compound	space group	functional	result
tetragonal HfTi4Cu	#123	ML-DFT-r2SCAN	plasma frequency 3.3 eV
monoclinic Na3CuAg3Cl8	#15	ML-DFT-r2SCAN	energy of formation -1.2 eV/atom
tetragonal Co4Pd	#139	ML-DFT-r2SCAN	estimated band gap 0.0 eV
cubic ScCuOs2	#225	ML-DFT-r2SCAN	shear modulus 60 GPa